Read every value below as a machine-learned estimate of what the stated method would give, not as a calculation or measurement. Some random noise has been added.

With the estimated r2SCAN functional, the dopant segregation energy for a substitutional Se atom at the plane of contact between Sn and Si(001) (remark: an idealized interface) works out to -2.1 eV.
Our estimated r2SCAN estimate of the best-site segregation energy for Mg occupying one Si site at the interface of Si(001) with an overlayer of TiNi2Ga (remark: an idealized interface) is about -2.05 eV.
We report the estimated r2SCAN+rVV10 relaxed work of separation for the Sn(100)/fluorite-type CoSi2(110) boundary decorated with 6.7e14 atoms/cm² of Cl (remark: this method has passed no lab check, and failed one on pairs that react) as 0.6 J/m².
What does estimated r2SCAN give for the segregation energy per atom (most stable interface position minus a position inside the semiconductor) of Al at an interstitial site at the interface of Si(001) with an overlayer of Os (hcp) (remark: an idealized interface)? -2.8 eV.
For a defect pair in silicon with the Cl_i defect next to substitutional Hf, the binding energy (neutral pair relative to its separate neutral parts, positive if bound) expected from estimated HSE06 is 2.4 eV.
[estimated HSE06] The total binding energy for a vacancy whose nearest neighbours include three Zn and one Al in germanium (remark: all defects neutral) is about 2.9 eV.
The estimated HSE06 result for the pairing energy (isolated neutral defects minus neutral pair, positive if bound) of an extra Al atom between lattice sites and substitutional Zn on neighbouring sites in germanium is 1.9 eV.
[estimated r2SCAN] The work of separation after relaxation for ZrO2(101) (tetragonal zirconia structure) coated with Pd(001), with B at an areal density of 14.3 nm^-2 at the boundary (remark: not checked against measurements) is about 0.9 J/m².
[estimated HSE06] The pair binding energy (energy of the isolated neutral defects minus that of the neutral pair) for substitutional Bi and C at an interstitial site on neighbouring sites in germanium is 0.5 eV.
What does estimated HSE06 give for the defect-pair binding energy (all species neutral, positive for attraction) of a complex of the Zr_i defect and the O-on-Ge substitution at nearest-neighbour separation in SiGe, ordered as zinc blende (the real alloy is random)? 2.5 eV.
For the C-on-Si substitution at the interface between Ni4B3 (relaxed from COD 1510942) and Si(001) (remark: an idealized interface), we find the estimated r2SCAN bulk-to-interface transfer energy (dopant energy at the best interface site minus that in the semiconductor) to be -0.61 eV.
For the pair binding energy (energy of the isolated neutral defects minus that of the neutral pair) of a defect pair in rock-salt MgO with substitutional Se on the O site next to the P-on-Mg substitution, estimated HSE06 yields about 0.3 eV.
Note on the P_Si substitutional defect at the interface of SiGe(001) with an overlayer of amorphous Hf0.7Al0.3O1.59N0.18 (remark: an idealized interface; a learned potential made the glass): best-site segregation energy with estimated r2SCAN is -0.62 eV.
